Estimated by a model fitted to DFT

tetragonal ZrO2, Be(i) in charge state +2 by surrogate HSE06 => migration enthalpy 1.13 eV
3C-SiC, vacancy-mediated O_C (V_C partner), q = +1 by ML-predicted r2SCAN => migration barrier 4.15 eV